Q: What does ML-r2SCAN give for Cu3Ni/amorphous alumina, interfacial oxygen 4.5 nm⁻² (remark: a learned potential made the glass)?
A: The W_sep (unrelaxed) is 2.26 J m⁻².

Task: estimate the ML-r2SCAN with HSE06 band edges result for Ga on Si's site in RuSi in P213 (remark: further charges may be stable).
Answer: charge-state transition level (0/-1) referenced to the VBM 0.00 eV

Task: estimate the ML-HSE06 result for MgAgCs2AsTe in C2/m.
Answer: estimated bandgap energy 2.02 eV

Q: What does ML-r2SCAN give for non-crystalline Ta2O5-BaO (molar ratio 58.7:41.3) (remark: a learned potential made the glass)?
A: The DC dielectric constant is 16.5.

Task: estimate the ML-r2SCAN+rVV10 result for Y8C3O in R-3m.
Answer: formation energy from the elements -0.87 eV atom⁻¹

Q: What does ML-r2SCAN+rVV10 give for In2Nb2C in P6_3/mmc?
A: The formation energy from the elements is -0.41 eV atom⁻¹.

Q: What does ML-r2SCAN+rVV10 with HSE06 band edges give for a cubic ruthenium aluminide (100) contact on rhombohedral aluminum fluoride (10-14) (remark: this method failed a lab check)?
A: The electron injection barrier is 3.16 eV.

Q: What does ML-r2SCAN give for Co2VAl in Fm-3m?
A: The formation energy from the elements is -0.45 eV atom⁻¹.

Task: estimate the ML-r2SCAN+rVV10 result for orthorhombic yttrium fluoride (010)/cubic strontium telluride (100) (remark: this method failed a lab check).
Answer: W_sep 0.43 J m⁻²

Q: What does ML-r2SCAN+rVV10 give for the Ho2TeI2 (01-13) surface in P3m1?
A: The work function φ is 3.44 eV.

Q: What does ML-r2SCAN+rVV10 give for I4/mmm Ba2ZrS4(110) on P3221 GeO2(10-10) (remark: this method failed a lab check)?
A: The W_sep is 1.60 J m⁻².

Q: What does ML-r2SCAN+rVV10 give for amorphous Sb23Ag7La17Se53 (remark: a learned potential made the glass)?
A: The modulus of elasticity is 30.6 GPa.

Q: What does ML-r2SCAN+rVV10 give for AgCeCsCl3F3 in C2?
A: The CBM effective mass is 48 m0.

Task: estimate the ML-r2SCAN+rVV10 with HSE06 band edges result for the monolayer zirconium trisulfide/tantalum carbide (100) interface (remark: this method failed a lab check).
Answer: electron injection barrier 0.01 eV

Task: estimate the ML-r2SCAN result for non-crystalline TiO2-SiO2-HfO2 (molar ratio 67:20:13) (remark: a learned potential made the glass).
Answer: DC dielectric constant 19.1

Task: estimate the ML-RPBE result for the BaInSr3 (100) surface in Pm-3m.
Answer: RPBE Ead(OH) -2.22 eV

Q: What does an ML model of the study of adsorption in HSE06+D4 (starting from r2SCAN's structures) give for the Ir4Ti2Mg3 (0001) surface in P-3m1?
A: The energy change on chlorine adsorption using the HSE06 hybrid functional with Grimme's D4 dispersion is -1.95 eV.

Task: estimate the ML-r2SCAN+rVV10 result for non-crystalline Se59In41 (remark: a learned potential made the glass).
Answer: formation energy E_f -0.58 eV atom⁻¹

Task: estimate the ML-r2SCAN result for Mg4IrAs in Cmcm.
Answer: estimated bandgap energy 0.00 eV

Q: What does ML-r2SCAN give for Bi2RhRu2W4 in I4/mmm?
A: The estimated bandgap energy is 0.00 eV.

Task: estimate the ML-DD-RSH-CAM result for Co_Mg in MgCu2SiSeS3 in Cm (remark: further charges may be stable).
Answer: charge-state transition level (0/-1) referenced to the VBM 2.61 eV

Task: estimate the ML-r2SCAN with HSE06's shift result for amorphous Ge14Se51S35 (remark: a learned potential made the glass; this method failed a lab check).
Answer: estimated Tauc gap 1.88 eV

Q: What does ML-r2SCAN with HSE06 band edges give for Cl_O in Rh2O3(II)-type Ga2O3 (in the growth that favours it most) (remark: further charges may be stable)?
A: The ΔHf (EF = E_VBM + Eg/2) is 1.91 eV.

Task: estimate the ML-r2SCAN+rVV10 with HSE06 band edges result for an orthorhombic iron monoboride (001) contact on tetragonal germanium dioxide (110), fit 2 (remark: this method failed a lab check).
Answer: electron injection barrier 0.48 eV

Task: estimate the ML-r2SCAN+rVV10 result for Hf2FeCl10 (2L) (remark: this method failed a lab check).
Answer: work of separation W_sep 0.209 J m⁻²

Q: What does ML-r2SCAN and r2SCAN+rVV10 give for Cs2AlReC6N6 in Fm-3m?
A: The static εr is 8.6.

Task: estimate the ML-r2SCAN result for crystalline Ni3Ta on amorphous ZrO2 with 7 O/nm² between them (remark: a learned potential made the glass).
Answer: W_sep (unrelaxed) 3.32 J m⁻²

Q: What does ML-r2SCAN+rVV10 give for amorphous Ag24Ga15Se61 (remark: a learned potential made the glass)?
A: The modulus of elasticity is 31.6 GPa.

Task: estimate the ML-PBEsol result for the SiMo2Ge (100) surface in Fm-3m.
Answer: work function φ 4.48 eV

Task: estimate the ML-r2SCAN result for neutral Vac_O in TaBeYO5 in C2/c (O-rich).
Answer: formation energy 6.68 eV

Task: estimate the ML-r2SCAN result for the HfIn2Se3 (110) surface in C2/m.
Answer: ionization potential 4.70 eV

Q: What does ML-r2SCAN give for non-crystalline Te53Ge36Se11 (remark: a learned potential made the glass)?
A: The DC dielectric constant is 24.1.